Estimated by a model fitted to DFT

ferroelectric orthorhombic hafnia, La on the Hf site adjacent to Sn on the Hf site (La_Hf–Sn_Hf) by estimated HSE06 → pair binding energy for La_Hf (q = -1) + Sn_Hf (q = -2) → (La_Hf-Sn_Hf) (q = -3) (energy cost of separating the pair) -0.05 eV